Compound & Space group & Case & Method & Remark & Energy of defect formation with the Fermi level at the gap centre [eV] \\
\hline
tetragonal AgAuGa$_2$S$_4$ & No. 121 & silver vacancy defect, in the growth environment that most promotes this defect & ML-r²SCAN with HSE06 band edges & further charges may be stable & 0.02 \\
orthorhombic Rb$_2$CuTaS$_4$ & No. 70 & copper vacancy defect, in the growth environment that most promotes this defect & ML-r²SCAN+rVV10 with HSE06 band edges & further charges may be stable & 0.35 \\
BeAl4S7 & C2/m & interstitial S, in the growth that favours it most & ML-r²SCAN with HSE06 band edges & further charges may be stable & 1.68 \\
monoclinic YP$_5$O$_{14}$ & No. 15 & interstitial calcium, in the growth environment that most promotes this defect & ML-r²SCAN with HSE06 band edges & further charges may be stable & 3.03 \\